crystal, space group, functional, predicted energy difference ΔE (absorption onset minus band gap) [eV]
Cu3 Hg1 Sb2 Sc2 Se10, "P1, triclinic", ML-r2SCAN+rVV10 shifted to the HSE06 gap, 0.16
C3S, "P4/ncc, tetragonal", ML-r2SCAN shifted to the HSE06 gap, 0.31
Cl8 H2 In1 Tc1, "C2/m, monoclinic", ML-r2SCAN+rVV10 shifted to the HSE06 gap, 0.09
Cl6 Cs2 Li1 Sc1, "Fm-3m, cubic", ML-r2SCAN+rVV10 shifted to the HSE06 gap, 0.12
Br9 P1 Sb1 Tl3, "P-3m1, trigonal", ML-r2SCAN+rVV10 shifted to the HSE06 gap, 0.24
O3 Pd1 Sr1, "Cmcm, orthorhombic", ML-r2SCAN shifted to the HSE06 gap, 0.26
Cu1 F2 K1 Se4 Tl4, "P2_1/c, monoclinic", ML-r2SCAN shifted to the HSE06 gap, 0.17
Ni1 O6 Se2, "P2_1/c, monoclinic", ML-r2SCAN+U shifted to the HSE06 gap, 0.18
O1 Se2 Si1 Sr1, "P2_12_12_1, orthorhombic", ML-r2SCAN shifted to the HSE06 gap, 0.27
KU2O6, Imma, ML-r2SCAN+U shifted to the HSE06 gap, 0.59
Ba6 Lu4 O15 Sc2, "Cc, monoclinic", ML-r2SCAN shifted to the HSE06 gap, 0.37
RbMgZnCl5, C2/c, ML-r2SCAN shifted to the HSE06 gap+SOC, 0.10
C1 Ca2 N4 Pu1, "P2/m, monoclinic", ML-r2SCAN shifted to the HSE06 gap, 0.18
F7 Li2 Pd1 Tl1, "Pnma, orthorhombic", ML-r2SCAN shifted to the HSE06 gap, 0.13
C16H13NO7Zn, "P-1, triclinic", ML-r2SCAN+rVV10 shifted to the HSE06 gap, 0.06
Ca2TeSe, Pm-3m, ML-r2SCAN+rVV10 shifted to the HSE06 gap, 0.89